A pair of Hf_Pd and Pd_Hf antisite defects in Hf2PdO6 (space group P-31c) (charge: 0) was studied in ML-r²SCAN, where its energy to exchange two nearby atoms equals 0.70 eV.
non-crystalline 76.1SiO2–13.6Bi2O3–10.2PbO (mol%) was studied in ML-r²SCAN (remark: a learned potential made the glass), where its static dielectric constant equals 8.6.
non-crystalline 33.6Ta2O5–47.3SiO2–19.1Nb2O5 (mol%) was studied in ML-r²SCAN (remark: a learned potential made the glass), where its static dielectric constant equals 12.7.
Within ML-r²SCAN, Pr3Sr6Si8Ge4 (space group P-1) is found to have a bulk modulus of 57 GPa.
Sr2As2S5 (space group Pca21) was studied in ML-r²SCAN, where its formation energy equals -1.20 eV per atom.
Within an ML model of the study of a defect (r²SCAN, against HSE06's band edges), H at an interstitial site (H_i) in SrBaO2 (space group R-3m) (remark: further charges may be stable) is found to have a defect's formation energy in mid-gap, under the growth that favours it of 0.50 eV.
Within ML-r²SCAN+rVV10, CuPd(110) on Ti2N(101) (anti-rutile structure) (remark: this method failed a lab check) is found to have a work of separation of 3.43 J/m².
Within ML-r²SCAN, a Bi3Pd2Te(0001) slab (space group P-3m1) is found to have an adsorption energy of H by r2SCAN of 0.49 eV.
Within ML-r²SCAN+rVV10, gallium(II) sulfide (0001) (P63/mmc) deposited on ruthenium monosilicide (100) (P213) (remark: this method failed a lab check) is found to have a work of separation of 0.68 J/m².
Ba7CdGa32O56 (space group C2) was studied in ML-r²SCAN, without spin-orbit coupling, averaged at 300 K, over all directions, where its mean hole mass equals 9.3 mₑ.
Within ML-r²SCAN, Zr3Si2 on top of Cd2SeTe (110) is found to have an interface energy of 0.34 J/m².
Within ML-r²SCAN+rVV10 with HSE06 band edges, a Ba monovacancy (VBa) in barium sulphide (space group Fm-3m) (defect formation energy minimized over growth conditions) (remark: further charges may be stable) is found to have a formation energy with Fermi level in mid gap of 1.74 eV.
CsNdS2 (space group R-3m) was studied in ML-r²SCAN, where its electronic permittivity equals 4.66.
Within an ML model of a dielectric-dependent hybrid+SOC, a β-Al0.5In0.25Ga1.25O3/β-Al1.5In0.25Ga0.25O3 heterostructure, pseudomorphic on β-Ga2O3(010) (remark: this method failed a lab check) is found to have a hole barrier from the first layer into the second of 0.29 eV.
Within ML-vdW-DF-cx, Co3Sb2P4S4O6 (space group Immm) is found to have a predicted band gap of 0.05 eV.
Within ML-HSE06, K2Cd3Te4 (space group C2/c) is found to have an electronic permittivity of 5.85.
Within ML-r²SCAN+rVV10, a wurtzite lithium chloride(10-10) slab is found to have an ionization potential of 7.82 eV.
Within ML-r²SCAN+U, Cr2MnF8 (space group I-42m) is found to have a bulk modulus of 106 GPa.
TlCs3Se3 (space group P21/c) was studied in ML-r²SCAN, where its mean electron effective mass equals 0.48 electron masses.
Within ML-r²SCAN+rVV10 with HSE06 band edges, a scandium monosulfide (100) (Fm-3m) contact on lead titanate (100) (Pm-3m) (remark: this method failed a lab check) is found to have an electron barrier of 0.01 eV.
V migration by the vacancy mechanism in V12Sn4C3N (space group C2/m) (path: the easiest) was studied in ML-r²SCAN on a learned potential's paths, where its migration barrier equals 2.36 eV.
Within ML-r²SCAN, ScAl3B4O12 (space group R32) is found to have a mean electron effective mass of 12.8 electron masses.
non-crystalline Ge37Sb14Sn20Zr29 was studied in ML-r²SCAN+rVV10 (remark: a learned potential made the glass), where its density equals 6.49 g/cm³.
a SiGe (Ge content 25%)/SiGe (Ge content 96.875%) heterostructure, pseudomorphic on Ge(110) was studied in ML-HSE06+SOC (remark: this method failed a lab check), where its electron barrier from the first layer into the second equals 0.30 eV.